Estimates, from a fitted model

Each compound, then its ML-estimated band gap [eV]
K3Nb9(TeO8)4 = 3.4
Mo0.75Sb0.25S2 = 1.5
Li2.42Na0.58LaSe2O9 = 5.0
Cs2Sn3Bi2Se10 = 1.3
Lu5TaC4O18 = 5.0
BeAg2GeTe4 = 1.0
GeB2O3F2 (space group P31m) = 5.7
Nd4Pd3O12 = 1.4
NaInSn2S6 (space group R-3m) = 2.0
Hg4Bi2Br3 = 1.1
Rb4Ge(AsSe3)4 = 1.6
CuGa0.1Si0.9O2 = 3.3
AlAgHg2S4 = 1.7
Co4H0.08Si0.92C4 = 0.64
RbTi2NbO7 = 3.4
Ga0.75In0.25As = 1.1
CdAg2Sn0.47Ge0.53Se4 = 1.3
Li0.76InAg0.24Se2 = 1.9
CdIn2Te3.76Se0.24 = 1.3
KSbTe2 = 0.50
Sn1.96Ge0.04S3 = 1.2
Ba2SmC2O6F3 = 6.4
GaPbAu2S3 = 1.8
K0.94Na0.06NbO3 = 3.2